## Fm-3m TiN(100) on C2/c SrGa4O7(100)
ML-r2SCAN+rVV10 with HSE06 band edges results
remark: this method failed a lab check
barrier height ΦBp: 3.59 eV

## hexagonal C (0001)/cubic CaS (100) contact
ML-r2SCAN+rVV10 with HSE06 band edges results
remark: this method failed a lab check
barrier height ΦBp: 0.88 eV

## cubic Ir (111)/cubic GaP (111)A contact, fit 2
ML-r2SCAN+rVV10 with HSE06 band edges results
remark: this method failed a lab check
barrier height ΦBp: 0.89 eV

## cubic TiN (100)/orthorhombic CaNb2O6 (100) contact
ML-r2SCAN+rVV10 with HSE06 band edges results
remark: this method failed a lab check
barrier height ΦBp: 4.02 eV

## rhombohedral PdCoO2 (0001)/6H SiC (0001)B contact
ML-r2SCAN+rVV10 with HSE06 band edges results
remark: this method failed a lab check
barrier height ΦBp: 1.56 eV

## cubic YZn (111)/tetragonal Cu2CdSnTe4 (101) contact
ML-r2SCAN+rVV10 with HSE06 band edges results
remark: this method failed a lab check
barrier height ΦBp: 0.45 eV

## cubic NiSi2 (110)/cubic C (110) contact, fit 3
ML-r2SCAN+rVV10 with HSE06 band edges results
remark: this method failed a lab check
barrier height ΦBp: 1.03 eV

## orthorhombic Co2Si (101)/cubic GaP (100) contact, fit 2
ML-r2SCAN+rVV10 with HSE06 band edges results
remark: this method failed a lab check
barrier height ΦBp: 0.66 eV

## Pnnm Pd2B(110) on Pmc21 AlGaN2(100) [wurtzite (11-20)]
ML-r2SCAN+rVV10 with HSE06 band edges results
remark: this method failed a lab check
barrier height ΦBp: 2.15 eV

## tetragonal W5Si3 (110)/trigonal HfSe2 (0001) contact
ML-r2SCAN+rVV10 with HSE06 band edges results
remark: this method failed a lab check
barrier height ΦBp: 0.84 eV

## tetragonal InBi (001)/orthorhombic Ba2ZnAs2 (110) contact
ML-r2SCAN+rVV10 with HSE06 band edges results
remark: this method failed a lab check
barrier height ΦBp: 0.10 eV

## hexagonal Nb2AlC (10-10)/cubic MgO (100) contact
ML-r2SCAN+rVV10 with HSE06 band edges results
remark: this method failed a lab check
barrier height ΦBp: 3.92 eV

## monoclinic CoGe (001)/tetragonal ZnIn2Te4 (100) contact
ML-r2SCAN+rVV10 with HSE06 band edges results
remark: this method failed a lab check
barrier height ΦBp: 0.50 eV

## cubic LiGa (111)/tetragonal AlGaAs2 (100) [zincblende (110)] contact
ML-r2SCAN+rVV10 with HSE06 band edges results
remark: this method failed a lab check
barrier height ΦBp: 0.80 eV

## cubic LaRu2 (110)/tetragonal AgAlTe2 (110) contact
ML-r2SCAN+rVV10 with HSE06 band edges results
remark: this method failed a lab check
barrier height ΦBp: 1.06 eV

## TaN (10-11) [P-6m2]/rhombohedral TeO3 (0001) contact
ML-r2SCAN+rVV10 with HSE06 band edges results
remark: this method failed a lab check
barrier height ΦBp: 3.45 eV